Within ML-DFT-HSE06, a-Ga4As (remark: a learned potential made the glass) is found to have a predicted gap without tail states of 1.90 eV.
InFrGeCl6 [Immm, no. 71] was studied in ML-DFT-HSE06, where its predicted band gap equals 2.92 eV.
Within ML-DFT-r2SCAN, Cr5Ti [Pmm2, no. 25] is found to have a plasma frequency of 3.04 eV.
TiFe2Co [F-43m] was studied in ML-DFT-r2SCAN, where its plasma frequency equals 4.09 eV.
the In(001)/single-layer SnS2 contact was studied in ML-r2SCAN+rVV10 with HSE06 band edges (remark: this method failed a lab check), where its electron barrier equals 0.20 eV.
non-crystalline germanium-silicon-tellurium-selenium (42 at.% Ge, 9 at.% Si, 32 at.% Te and 17 at.% Se) was studied in ML-r2SCAN+D3 (remark: a learned potential made the glass), where its formation energy equals 0.00 eV/atom.
amorphous Ge27Si19Te54 was studied in an ML model of a learned potential, where its density equals 4.75 g/cm³.
the Td-WTe2/single-layer ZrNCl contact was studied in ML-r2SCAN+rVV10 with HSE06 band edges (remark: this method failed a lab check), where its electron barrier equals 0.21 eV.
Within ML-DFT-r2SCAN, Lu3La9Se3SO8 [Imm2, no. 44] is found to have a resistivity at 300 K of 67 μΩ cm.
Within ML-r2SCAN+U, Bi3Ni3AsP2O15 [P-1, no. 2] (remark: without LO-TO splitting) is found to have a top optical phonon of 1051 cm⁻¹.
SnMn2BiO6 [P1, no. 1] was studied in ML-DFT-HSE06, where its predicted band gap equals 2.13 eV.
Within ML-r2SCAN+U, with HSE06's ε∞, MoFe2O6 [P42/mnm, no. 136] is found to have a static permittivity of 68.